Estimates, from a fitted model

Columns: ML-estimated E_g [eV]; ML-estimated heat of formation [eV/atom]
Cd$_{0.9}$Zn$_{0.1}$Se (space group F-43m) = 1.77 -0.72
Li$_{2}$ZrTiO$_{5}$ = 4.00 -3.14
Eu$_{1.8}$Sm$_{0.2}$MgSi$_{2}$O$_{7}$ (space group P-42$_{1}$m) = 2.81 -3.36
KAs$_{2}$I$_{3}$O$_{13}$ = 3.90 -0.87
Te$_{0.9}$S$_{0.1}$ = 0.54 -0.01
NaAlS1.6Se0.4O8 = 6.83 -2.02
Zn$_{0.95}$Hg$_{0.05}$Te = 1.97 -0.56
Na2Ho2TeS3 = 2.96 -1.92
CsErZnS$_{3}$ = 3.33 -1.78
InAl$_{0.7}$Ga$_{0.3}$As$_{2}$ = 1.32 -0.41
OsTiO$_{3}$ = 0.63 -2.05
Zn$_{3}$PN = 1.11 -0.23
BaLa$_{2}$HgS$_{5}$ = 2.39 -2.00
Ga0.78Sb1.22Te0.003 = 0.59 -0.19
CoSiBr6 = 3.08 -0.84
Ge2Sb2SeO4 = 1.99 -1.23
PbRh$_{2}$O$_{3}$F$_{2}$ = 1.57 -1.37
LaGaTeO = 1.55 -2.09
Rb$_{3}$Mo$_{0.98}$P$_{0.02}$O$_{4}$F = 4.56 -2.34
BaLiAlP$_{6}$ = 1.77 -0.69
FeCu0.8Ag0.2Se2 = 0.18 -0.35
Al$_{2}$Zn$_{2}$In$_{2}$SiO$_{10}$ = 4.49 -2.57
Al$_{2}$O$_{5}$Sn = 5.45 -2.87
Mn$_{3}$V$_{2}$Sn$_{4}$Se$_{6}$O$_{27}$ = 2.67 -1.55
CeErIn2ZnS7 = 1.83 -1.47
Bi$_{1.7}$Sb$_{0.3}$Te$_{3}$ = 0.16 -0.15
Sn$_{0.4}$Ge$_{0.6}$O$_{2}$ = 4.05 -1.96
VAg$_{0.95}$Na$_{0.05}$I$_{2}$O$_{8}$ = 2.21 -0.85
LaOBi$_{0.9}$Sc$_{0.1}$S$_{2}$ = 1.01 -1.94
LaAlS$_{3}$ = 2.93 -1.94
AlInCoS$_{4}$ = 1.93 -0.91
Ba2As1.39Sm0.61O5 = 3.89 -2.76